Machine-learning estimates for real and hypothetical materials (not calculations).

Cs2F6Rh [No. 164]; ML-r2SCAN meta-GGA (remark: without LO-TO splitting); highest zone-center phonon frequency: 583 cm⁻¹
Cs3PbRb2Sn3Zn2 [No. 2]; ML-r2SCAN meta-GGA (remark: without LO-TO splitting); highest zone-center phonon frequency: 229 cm⁻¹
As4Ni3Zr3 [No. 220]; ML-r2SCAN meta-GGA (remark: without LO-TO splitting); highest zone-center phonon frequency: 289 cm⁻¹
C6Ta5Zr [No. 12]; ML-r2SCAN meta-GGA (remark: without LO-TO splitting); highest zone-center phonon frequency: 692 cm⁻¹
CuPO3F [P-1]; ML-r2SCAN meta-GGA (remark: without LO-TO splitting); highest zone-center phonon frequency: 1186 cm⁻¹
Nb3O14Rh3Sn [No. 69]; ML-r2SCAN meta-GGA (remark: without LO-TO splitting); highest zone-center phonon frequency: 817 cm⁻¹
As2F2O6Ti [No. 147]; ML-r2SCAN+rVV10 (remark: without LO-TO splitting); highest zone-center phonon frequency: 954 cm⁻¹
La2LiO4Rb [No. 15]; ML-r2SCAN+U (remark: without LO-TO splitting); highest zone-center phonon frequency: 602 cm⁻¹
Ac3LaPSi9 [No. 107]; ML-r2SCAN meta-GGA (remark: without LO-TO splitting); highest zone-center phonon frequency: 446 cm⁻¹
O4Rb9S8Te3 [No. 7]; ML-r2SCAN+U (remark: without LO-TO splitting); highest zone-center phonon frequency: 1000 cm⁻¹
Mn2NO5Ta [No. 14]; ML-HSE06 hybrid DFT (remark: without LO-TO splitting); highest zone-center phonon frequency: 1063 cm⁻¹
AlNa2O5Ta [No. 9]; ML-r2SCAN meta-GGA (remark: without LO-TO splitting); highest zone-center phonon frequency: 937 cm⁻¹
Ca2Cr2MnO8V [No. 2]; ML-r2SCAN+U (remark: without LO-TO splitting); highest zone-center phonon frequency: 717 cm⁻¹
Tl3Ru3S6F8 [Cmc21]; ML-r2SCAN+rVV10 (remark: without LO-TO splitting); highest zone-center phonon frequency: 615 cm⁻¹
Pt2S7Y2 [No. 227]; ML-r2SCAN meta-GGA (remark: without LO-TO splitting); highest zone-center phonon frequency: 386 cm⁻¹
AlHgSbTe [No. 31]; ML-HSE06 hybrid DFT (remark: without LO-TO splitting); highest zone-center phonon frequency: 328 cm⁻¹
Cl2Cs3ORb [No. 71]; ML-r2SCAN meta-GGA (remark: without LO-TO splitting); highest zone-center phonon frequency: 294 cm⁻¹
CaF2O2 [No. 13]; ML-r2SCAN+rVV10 (remark: without LO-TO splitting); highest zone-center phonon frequency: 1646 cm⁻¹
Cs2F4O3W [No. 1]; ML-r2SCAN+rVV10 (remark: without LO-TO splitting); highest zone-center phonon frequency: 1115 cm⁻¹
Mg14NiFeO16 [P4/mmm]; ML-r2SCAN+U (remark: without LO-TO splitting); highest zone-center phonon frequency: 624 cm⁻¹
Ca4O9Sb2 [No. 14]; ML-r2SCAN meta-GGA (remark: without LO-TO splitting); highest zone-center phonon frequency: 761 cm⁻¹
AsInSn [No. 44]; ML-r2SCAN+rVV10 (remark: without LO-TO splitting); highest zone-center phonon frequency: 184 cm⁻¹
Cd2TeSe [P-4m2]; ML-r2SCAN meta-GGA (remark: without LO-TO splitting); highest zone-center phonon frequency: 171 cm⁻¹
TaPdGa [F-43m]; ML-r2SCAN meta-GGA (remark: without LO-TO splitting); highest zone-center phonon frequency: 225 cm⁻¹
Na2Nb2O12Ru3 [No. 2]; ML-HSE06 hybrid DFT (remark: without LO-TO splitting); highest zone-center phonon frequency: 845 cm⁻¹
B3BeFe2MgO16P3 [No. 74]; ML-r2SCAN+U (remark: without LO-TO splitting); highest zone-center phonon frequency: 1361 cm⁻¹
MoO6Sc3 [No. 206]; ML-r2SCAN+U (remark: without LO-TO splitting); highest zone-center phonon frequency: 662 cm⁻¹
TiNi4Pd [F-43m]; ML-r2SCAN meta-GGA (remark: without LO-TO splitting); highest zone-center phonon frequency: 373 cm⁻¹
O5WZr [No. 82]; ML-r2SCAN+U (remark: without LO-TO splitting); highest zone-center phonon frequency: 959 cm⁻¹
AlBiCaO6Y [No. 7]; ML-r2SCAN+U (remark: without LO-TO splitting); highest zone-center phonon frequency: 670 cm⁻¹
Ba3Na6O28Pa8RaRb2 [No. 139]; ML-r2SCAN meta-GGA (remark: without LO-TO splitting); highest zone-center phonon frequency: 741 cm⁻¹
La7Cr4BiO24 [I-42m]; ML-r2SCAN meta-GGA (remark: without LO-TO splitting); highest zone-center phonon frequency: 909 cm⁻¹